These calculated values have been blurred a little, so none is exact

formula; symmetry; system; method; remark; result
beta-SiC; -; aluminum–nitrogen defect pair (Al_{Si}–N_{C}); approximate HSE06 hybrid DFT; Al_Si(0) may not be converged; association energy (EF at the VBM, isolated defects minus complex) 0.8 eV
α-Al2O3; R-3c, no. 167; nitrogen–yttrium defect pair (N_{O}–Y_{Al}); approximate HSE06 hybrid DFT; -; association energy (N_{O}^{0} + Y_{Al}^{0} ⇌ (N_{O}–Y_{Al})^{0}, isolated defects minus complex) 0.4 eV
HfZrO4; Pc; La on Hf's site next to W on Hf's site, an ordered alloy; approximate HSE06 hybrid DFT; -; association energy (La_{Hf}^{0} + W_{Hf}^{2+} ⇌ (La_{Hf}–W_{Hf})^{2+}, isolated defects minus complex) 0.23 eV
α-quartz SiO2; P3_221, no. 154; gallium–nitrogen defect pair (Ga_{Si}–N_{O}); approximate HSE06 hybrid DFT; "the host may rearrange around Ga_Si–N_O(+3); Ga_Si–N_O(+3) may not be converged"; association energy (Ga_{Si}^{+} + N_{O}^{+} + h⁺ ⇌ (Ga_{Si}–N_{O})^{3+}, isolated defects minus complex) 4.2 eV